Predictions of a model fitted to DFT (not calculations):

Calculations on a-SiO2/a-HfO2 (oxide layer: 50% Ga + 50% Sc) with ML-r2SCAN (remark: a learned potential made the glass; this method failed a lab check; the HfO2 is largely crystalline) yield a threshold voltage shift ΔV_th of -0.034 V.

Calculations on the (201) facet of IrBe intermetallic (space group P2_13, No. 198) with ML-r2SCAN yield a surface energy per unit area of 2.53 J/m2.

Calculations on a-Si–Ge–B–O (18.7 at.% Si, 8 at.% Ge, 8 at.% B and 65.3 at.% O) with ML-r2SCAN (remark: a learned potential made the glass) yield a static relative permittivity ε_r of 4.10.

With ML-HSE06, we obtain for Li2C2O2N8·4H2O (space group P-1, No. 2) a predicted band-gap energy of 4.24 eV.

With ML-r2SCAN+rVV10, we obtain for the (101) facet of GaPO3Se (space group P1, No. 1) an ionisation energy of 7.04 eV.

With ML-r2SCAN with HSE06 band edges, we obtain for a C_N center in Ca3VN3 (calcium vanadium nitride) (space group Cmcm, No. 63) (remark: further charges may be stable) a (0/-1) level relative to the valence band maximum of 0.85 eV.

Calculations on RhO2 in contact with ZnSe(001) with ML-r2SCAN yield an interfacial energy of -0.43 J/m2.

Calculations on PtCoIr6 intermetallic (space group I-42m, No. 121) with ML-r2SCAN yield an E_f of 0.03 eV/atom.

With ML-r2SCAN+rVV10, we obtain for a-Al–Ba–Y–Mg–O–N (28.7 at.% Al, 9.1 at.% Ba, 5.7 at.% Y, 4.3 at.% Mg, 26.1 at.% O and 26.1 at.% N) (remark: a learned potential made the glass) a formation energy E_f of -2.24 eV/atom.

With ML-r2SCAN, we obtain for MgSc on an a-ZrO2 substrate, with 2 interfacial O atoms per nm² (remark: a learned potential made the glass; this method failed a lab check) an EWF of 3.47 eV.

With ML-r2SCAN, we obtain for amorphous FeCoSiB alloy (atomic ratio Fe:Co:Si:B = 74:9:8:9) (remark: a learned potential made the glass) a mass density (ρ) of 7.36 g/cm^3.

Calculations on Sr6Bi3O2 (strontium bismuth oxide) (space group I4/mmm, No. 139) with ML-r2SCAN yield a rigidity modulus of 17.3 GPa.